Estimated by a model fitted to DFT

Q: What does ML-predicted r²SCAN+rVV10 give for a Tl(0001) coating on C-terminated antiperovskite-type Ti3AlC(111) (remark: this method has passed no lab check, and failed one on pairs that react)?
A: The work of separation is 1.69 J/m².